V on Al's site in ZnAlAsS (R3m) was studied in an ML model of the study of a defect (r2SCAN, against HSE06's band edges) (remark: further charges may be stable), where its ΔE_f of the defect at midgap under optimal growth conditions for its formation equals 1.27 eV.

The Co interstitial in monoclinic Cu2HgSiTe2Se2 (No. 5) was studied in an ML model of the study of a defect (r2SCAN+rVV10, against HSE06's band edges) (remark: further charges may be stable), where its ΔE_f of the defect at midgap under optimal growth conditions for its formation equals 2.02 eV.

Substitutional Si on the Al site in orthorhombic BaAl4O7 (No. 62) (at the chemical potential limit most favorable to the defect) was studied in ML-r2SCAN with HSE06 band edges (remark: further charges may be stable), where its formation energy with the Fermi level at midgap equals -1.19 eV.

The Co interstitial in monoclinic AlPO4 (No. 13) was studied in an ML model of the study of a defect (r2SCAN, against HSE06's band edges) (remark: further charges may be stable), where its ΔE_f of the defect at midgap under optimal growth conditions for its formation equals 2.92 eV.

Within ML-r2SCAN with HSE06 band edges, interstitial Li in AlN (P63mc) (in the growth that favours it most) (remark: further charges may be stable) is found to have a formation energy with the Fermi level at midgap of 0.57 eV.

Within an ML model of the study of a defect (r2SCAN, against HSE06's band edges), the H interstitial in cubic Bi12GeO20 (No. 197) (remark: further charges may be stable) is found to have a ΔE_f of the defect at midgap under optimal growth conditions for its formation of 0.27 eV.

Mg vacancy in Zn2MgTe3 (Imm2) (in the growth that favours it most) was studied in ML-r2SCAN with HSE06 band edges (remark: further charges may be stable), where its formation energy with the Fermi level at midgap equals 0.72 eV.

Within ML-r2SCAN+rVV10 with HSE06 band edges, As vacancy in ZnAlAsTe (R3m) (in the growth that favours it most) (remark: further charges may be stable) is found to have a formation energy with the Fermi level at midgap of 3.11 eV.

Within ML-r2SCAN with HSE06 band edges, substitutional O on the S site in orthorhombic Rh2S3 (No. 60) (at the chemical potential limit most favorable to the defect) (remark: further charges may be stable) is found to have a formation energy with the Fermi level at midgap of 0.97 eV.

Substitutional Cl on the O site in orthorhombic Na2AlTaO5 (No. 62) (at the chemical potential limit most favorable to the defect) was studied in ML-r2SCAN with HSE06 band edges (remark: further charges may be stable), where its formation energy with the Fermi level at midgap equals 0.61 eV.

Within ML-r2SCAN+rVV10 with HSE06 band edges, substitutional N on the Te site in orthorhombic TeO2 (No. 61) (at the chemical potential limit most favorable to the defect) (remark: further charges may be stable) is found to have a formation energy with the Fermi level at midgap of 3.56 eV.

Cl on O's site in GeO2 (P42/mnm) (in the growth that favours it most) was studied in ML-r2SCAN with HSE06 band edges (remark: further charges may be stable), where its formation energy with the Fermi level at midgap equals 3.29 eV.

S on As's site in BaGa2As2 (P21/c) (in the growth that favours it most) was studied in ML-r2SCAN+rVV10 with HSE06 band edges (remark: further charges may be stable), where its formation energy with the Fermi level at midgap equals 1.34 eV.

Within ML-r2SCAN with HSE06 band edges, the H interstitial in rhombohedral Sr3WO6 (No. 148) (at the chemical potential limit most favorable to the defect) (remark: further charges may be stable) is found to have a formation energy with the Fermi level at midgap of 0.19 eV.

Within ML-r2SCAN+rVV10 with HSE06 band edges, substitutional Ga on the S site in trigonal Pd2SnS6 (No. 150) (at the chemical potential limit most favorable to the defect) (remark: further charges may be stable) is found to have a formation energy with the Fermi level at midgap of 2.04 eV.

A Sr vacancy in rhombohedral SrHf4(VO4)6 (No. 148) (at the chemical potential limit most favorable to the defect) was studied in ML-r2SCAN with HSE06 band edges (remark: further charges may be stable), where its formation energy with the Fermi level at midgap equals 1.62 eV.

The H interstitial in tetragonal MgCdZn2Te4 (No. 121) (at the chemical potential limit most favorable to the defect) was studied in ML-r2SCAN+rVV10 with HSE06 band edges (remark: further charges may be stable), where its formation energy with the Fermi level at midgap equals 2.03 eV.

Within ML-r2SCAN with HSE06 band edges, Zn on S's site in BaRh2Ge4S6 (Pbca) (in the growth that favours it most) (remark: further charges may be stable) is found to have a formation energy with the Fermi level at midgap of 2.27 eV.

Within ML-r2SCAN with HSE06 band edges, substitutional N on the O site in rhombohedral ordered Mg0.5Zn0.5O (No. 166) (at the chemical potential limit most favorable to the defect) (remark: further charges may be stable) is found to have a formation energy with the Fermi level at midgap of 2.60 eV.

Ti on Si's site in AgCuHgSiSe4 (I-4) was studied in an ML model of the study of a defect (r2SCAN, against HSE06's band edges) (remark: further charges may be stable), where its ΔE_f of the defect at midgap under optimal growth conditions for its formation equals 0.56 eV.

An As vacancy in monoclinic SbAs3Te6 (No. 11) (at the chemical potential limit most favorable to the defect) was studied in ML-r2SCAN+rVV10 with HSE06 band edges (remark: further charges may be stable), where its formation energy with the Fermi level at midgap equals 0.24 eV.

Within ML-r2SCAN with HSE06 band edges, substitutional F on the O site in monoclinic K2WO4 (No. 12) (at the chemical potential limit most favorable to the defect) (remark: further charges may be stable) is found to have a formation energy with the Fermi level at midgap of 0.92 eV.

Interstitial H in SmAgSe2 (P-421m) was studied in an ML model of the study of a defect (r2SCAN, against HSE06's band edges) (remark: further charges may be stable), where its ΔE_f of the defect at midgap under optimal growth conditions for its formation equals 1.81 eV.

Substitutional F on the S site in rhombohedral Ge3Ir2S3 (No. 148) (at the chemical potential limit most favorable to the defect) was studied in ML-r2SCAN with HSE06 band edges (remark: further charges may be stable), where its formation energy with the Fermi level at midgap equals 1.91 eV.

Mg on the Cu site in orthorhombic Cu2MgSiSe4 (No. 31) (at the chemical potential limit most favorable to the defect) was studied in ML-r2SCAN with HSE06 band edges (remark: further charges may be stable), where its formation energy with the Fermi level at midgap equals 0.97 eV.

Substitutional Zr on the Nb site in orthorhombic Ba2Nb2O7 (No. 36) (at the chemical potential limit most favorable to the defect) was studied in ML-r2SCAN with HSE06 band edges (remark: further charges may be stable), where its formation energy with the Fermi level at midgap equals -0.03 eV.

N on O's site in KNa2BO3 (Pmmn) (in the growth that favours it most) was studied in ML-r2SCAN with HSE06 band edges (remark: further charges may be stable), where its formation energy with the Fermi level at midgap equals 1.45 eV.

C on O's site in Ca3SnO (Pm-3m) was studied in an ML model of the study of a defect (r2SCAN, against HSE06's band edges) (remark: further charges may be stable), where its ΔE_f of the defect at midgap under optimal growth conditions for its formation equals 1.52 eV.

Within ML-r2SCAN with HSE06 band edges, substitutional Si on the Ga site in monoclinic GaOF (No. 14) (at the chemical potential limit most favorable to the defect) (remark: further charges may be stable) is found to have a formation energy with the Fermi level at midgap of -0.58 eV.

Within ML-r2SCAN with HSE06 band edges, substitutional Sn on the Fe site in orthorhombic BaFe4O7 (No. 31) (at the chemical potential limit most favorable to the defect) (remark: further charges may be stable) is found to have a formation energy with the Fermi level at midgap of 0.96 eV.

Interstitial B in rhombohedral PbTi(BO3)2 (No. 148) (at the chemical potential limit most favorable to the defect) was studied in ML-r2SCAN with HSE06 band edges (remark: further charges may be stable), where its formation energy with the Fermi level at midgap equals 1.08 eV.

Substitutional Zn on the Mg site in orthorhombic MgCd2S3 (No. 44) (at the chemical potential limit most favorable to the defect) was studied in ML-r2SCAN with HSE06 band edges (remark: further charges may be stable), where its formation energy with the Fermi level at midgap equals 0.01 eV.